Machine-learning estimates for real and hypothetical materials (not simulated directly)

C10H12Cl4CoN2 (space group P-1) by ML-r²SCAN+rVV10 shifted to the HSE06 gap → Abbe number (ν_d) 35.5